Estimated by a model fitted to DFT

crystal & functional & remark & work of separation [J/m2] \\
\hline
cubic InSb(100) with a cubic BaNbO$_{3}$(100) overlayer & ML-estimated r²SCAN+rVV10 & this method failed a lab check: work of separation & 0.99 \\
β-Co(100) with a body-centered tetragonal Pa(110) overlayer & ML-estimated r²SCAN+rVV10 & - & 5.26 \\
face-centered cubic Al(111) with a hexagonal Be(10-10) overlayer & ML-estimated r²SCAN+rVV10 & - & 2.26 \\
orthorhombic antiperovskite Ba$_{3}$GeO(010) with a tetragonal ZrSiSe(001) overlayer & ML-estimated r²SCAN+rVV10 & this method failed a lab check: work of separation & 0.8 \\
trigonal Ta$_{2}$C(10-10) with a fcc Cu(100) overlayer & ML-estimated r²SCAN+rVV10 & - & 4.39 \\
Pm-3m LiTl(100) on P63/mmc Hf2S(10-12) & ML-estimated r²SCAN+rVV10 & - & 2.38 \\
rhombohedral PdCoO$_{2}$(01-12) with an α-Ti$_{2}$Se(100) overlayer & ML-estimated r²SCAN+rVV10 & - & 3.03 \\
zircon-type ZrSiO$_{4}$(110) with a tetragonal ScPO$_{4}$(110) overlayer & ML-estimated r²SCAN+rVV10 & - & 1.38 \\